Surrogate-model predictions

{"compound": "F-43m CuI(110) with an I4/mmm SrGa4(112) overlayer", "method": "ML-r2SCAN+rVV10", "remark": "this method failed a lab check: work of separation", "interfacial work of separation [J/m²]": 0.77}